Estimates from a network trained on simulations for materials that may not exist:

## Sr2LaCrO6 [C2/m]
ML-r2SCAN+U results
remark: without LO-TO splitting
top optical phonon: 738 cm⁻¹

## Al4CCl6 [Pbam]
ML-r2SCAN meta-GGA results
remark: without LO-TO splitting
top optical phonon: 792 cm⁻¹

## La3C2O4 [Immm]
ML-r2SCAN meta-GGA results
remark: without LO-TO splitting
top optical phonon: 1567 cm⁻¹

## Sb4O3S3 [P21/m]
ML-r2SCAN+rVV10 results
remark: without LO-TO splitting
top optical phonon: 629 cm⁻¹

## Mg3ZnCd9Hg3S16 [P-3m1]
ML-r2SCAN meta-GGA results
remark: without LO-TO splitting
top optical phonon: 349 cm⁻¹

## magnesium manganese oxide MgMn4O8 [Imm2]
ML-r2SCAN+U results
remark: without LO-TO splitting
top optical phonon: 690 cm⁻¹

## columbite-type cadmium metaniobate
ML-r2SCAN+rVV10 results
remark: without LO-TO splitting
top optical phonon: 870 cm⁻¹

## Mg2SnSe4 [Pnma]
ML-r2SCAN+rVV10 results
remark: without LO-TO splitting
top optical phonon: 306 cm⁻¹

## Ge3P3S10 [P4bm]
ML-r2SCAN+rVV10 results
remark: without LO-TO splitting
top optical phonon: 625 cm⁻¹

## manganese selenide Mn3Se2 [R32]
ML-r2SCAN meta-GGA results
remark: without LO-TO splitting
top optical phonon: 228 cm⁻¹

## Hf3Si6As4P8 [Pmc2_1]
ML-HSEsol results
remark: without LO-TO splitting
top optical phonon: 551 cm⁻¹

## BiP3Fe4O12 [Im-3]
ML-r2SCAN+U results
remark: without LO-TO splitting
top optical phonon: 1028 cm⁻¹